1. Nb4PbN2As (space group P-6m2): ML-r2SCAN (remark: probably metallic, and in good metals electrons carry most of the heat) minimum lattice thermal conductivity 0.96 W m-1 K-1
2. NiTe$_{2}$Pt$_{10}$ (space group I4/mmm): ML-r2SCAN density of states at the Fermi level with spin-orbit coupling 0.79 per eV per atom
3. Hf$_{2}$IrSe$_{6}$ (space group C2/m): ML-r2SCAN+rVV10 bare conduction-electron plasma energy E$_{p}$ 2.06 eV
4. Ni (111) on top of RuSi (110): ML-r2SCAN+rVV10 (remark: this method failed a lab check) metal–substrate work of adhesion W$_{a}$ (not exceeding 2σ_metal) 4.27 J m-2